{"compound": "Ga3 Hf1 O26 Y13", "space_group": "#164", "method": "ML-r2SCAN", "bulk elastic modulus [GPa]": 156}
{"compound": "Te5 Ti4", "space_group": "#139", "method": "ML-r2SCAN", "bulk elastic modulus [GPa]": 54}
{"compound": "O21 Sn1 Ta3 Y8", "space_group": "#5", "method": "ML-r²SCAN+U", "bulk elastic modulus [GPa]": 159}
{"compound": "Sc3Al2Os2Sb2", "space_group": "R-3m", "method": "ML-r2SCAN", "bulk elastic modulus [GPa]": 116}